Machine-learning estimates, not calculations

Compound, Functional, Remark, Separation work [J/m2]
trigonal PtSe2 (0001) with a fcc Co (111) overlayer, ML-estimated r2SCAN+rVV10, -, 1.68
hexagonal Sr (10-10) with an α-MoGe2 (100) overlayer, ML-estimated r2SCAN+rVV10, -, 2.14
Fd-3m NdMg2(110) on P2/c GdTaO4(010), ML-estimated r2SCAN+rVV10, this method failed a lab check: work of separation, 1.31
hexagonal Zr (10-11) with a fcc Pb (111) overlayer, ML-estimated r2SCAN+rVV10, -, 2.31
P63/mmc NiAs(10-10) on Pnnm FeAs2(001), ML-estimated r2SCAN+rVV10, this method failed a lab check: work of separation, 1.67
F-43m NiMnSb(111) on Immm Sr2PdO3(001), ML-estimated r2SCAN+rVV10, this method failed a lab check: work of separation, 2.22
P6222 TaGe2(10-10) on P-6m2 WC(10-10), ML-estimated r2SCAN+rVV10, -, 3.29
I-43m Pd16S7(110) on Pm-3m TmMg(110), ML-estimated r2SCAN+rVV10, -, 3.74
Pm-3m Ti3AlN(100) on Fm-3m ScAs(100), ML-estimated r2SCAN+rVV10, -, 1.69
rhombohedral RbDyO2 (10-14) with a cubic RbI (110) overlayer, ML-estimated r2SCAN+rVV10, -, 0.35
cubic SrF2 (110) with an orthorhombic Ag2SO4 (011) overlayer, ML-estimated r2SCAN+rVV10, -, 0.83
Pm-3m CuAu3(111) on Pm-3m HfIr3(111), ML-estimated r2SCAN+rVV10, -, 3.79